Note: every value here is a machine-learned estimate of the named method's result; none was calculated or measured. Some random noise has been added.

Applied to a substitutional phosphorus atom in the interfacial region of Sc/SiGe(001) (remark: an idealized interface), estimated r2SCAN gives the solute segregation energy (energy with the dopant at its preferred interface site less that with it in the semiconductor) as -1.2 eV.
For the E_bind (neutral defects, positive = bound) of Re on Ca's site next to interstitial Sc in CaF2 (Fm-3m), estimated HSE06 yields 1.9 eV.
Turning to the Rh(111)/Li2O(111) stack with 0.54 ML of sulfur between the layers (remark: not checked against measurements), the estimated r2SCAN relaxed work of separation (cost per unit area of detaching the film, with the impurity on the more favourable face) amounts to 0.1 J/m².
According to estimated HSE06, the association energy for neutral pair from neutral constituents (isolated defects minus complex) for a Li-on-Ge substitution adjacent to a W-on-Si substitution in zincblende SiGe (chemically ordered alloy) equals about 2.7 eV.
The total complex binding energy (summed formation energies of the neutral constituents minus that of the neutral cluster) that estimated HSE06 assigns to the N3CV cluster in diamond-cubic Ge is 5.31 eV.
Density functional theory with estimated HSE06 puts the total binding energy (neutral cluster relative to all its separate neutral parts, positive if bound) for a dopant-vacancy complex of composition S2TeV in Ge at 6.9 eV.
The predicted relaxed adhesion energy (work per area to split the interface, minimized over which surface keeps the impurity) for Sn(100) on MoO2(010) with carbon at a coverage of 0.92 ML trapped beneath the film (remark: this method has passed no lab check, and failed one on pairs that react), using estimated r2SCAN+rVV10, is about 0.60 J/m².
The film-substrate work of separation (including relaxation, with the impurity remaining on the surface where it is more stable) for the Sn(100)/CeO2(111) boundary decorated with fluorine at 1/2 monolayer coverage (remark: not checked against measurements), according to estimated r2SCAN, is about 1.1 J/m².
The short answer is that the estimated r2SCAN work of separation (relaxed, with the impurity staying on whichever surface gives the lower energy) for the W(110)/B-terminated Mo2B(001) interface with 6.5 atoms/nm² of nitrogen (remark: not checked against measurements) is 3.1 J/m².
For reference, the estimated HSE06 binding energy of the complex (positive means attraction) for neutral defects for W-site Hf complexed with Se-site Te (HfW–TeSe) in 2H-WSe2 is 0.53 eV.
Estimated HSE06 puts the association energy (positive if bound) for neutral defects for B_{i}–C_{i} in hexagonal La2O3 (#164) at about 4.6 eV.
In the estimated HSE06 description of Cl(i)–Cr(i) in silicon, the binding energy (positive if they attract) (between neutral defects) is 0.5 eV.
In the estimated r2SCAN description of Zr5Si3 (Mn5Si3 type) on Ge(110) with sulfur at a site normally held by Ge at the interface (remark: an idealized interface), the energy of segregation (dopant at the optimal interface site minus dopant in the semiconductor) is -3.15 eV.
